Estimated by a model fitted to DFT

Formula  Theory  Remark  Work of separation [J/m²]
F-43m AlAs(110) on Pm-3m RbAu(110)  ML-predicted r²SCAN+rVV10  -  0.8
tetragonal MoO<sub>2</sub>(101) on top of CaO(100)  ML-predicted r²SCAN+rVV10  this method failed a lab check: work of separation  1.1
WSi<sub>2</sub>(110) on top of Ti<sub>3</sub>AlC<sub>2</sub>(0001)  ML-predicted r²SCAN+rVV10  -  4.8
AlAs(100) on top of SrO(100)  ML-predicted r²SCAN+rVV10  -  1.2
TiN(100) on top of ScPt<sub>3</sub>(110)  ML-predicted r²SCAN+rVV10  -  2.6
R-3m Sr2NBr(10-14) on R3m CsGeI3(11-20)  ML-predicted r²SCAN+rVV10  -  0.3
Fd-3m Ge(100) on P63/mmc MnTe(10-10)  ML-predicted r²SCAN+rVV10  -  0.9
Pt<sub>3</sub>Si(110) on top of cubic HfO<sub>2</sub>(111)  ML-predicted r²SCAN+rVV10  this method failed a lab check: work of separation  1
Pm-3m SrMnO3(110) on Pm-3m K3OI(100)  ML-predicted r²SCAN+rVV10  -  1
hexagonal Co(10-11) on top of ZnV<sub>2</sub>O<sub>6</sub>(001)  ML-predicted r²SCAN+rVV10  this method failed a lab check: work of separation  1.7
Fm-3m CaO(100) on P3221 CaIr2P2(10-10)  ML-predicted r²SCAN+rVV10  -  1.1
Cmcm Zr3AlN(010) on P63/mmc PtSb(10-10)  ML-predicted r²SCAN+rVV10  -  3.4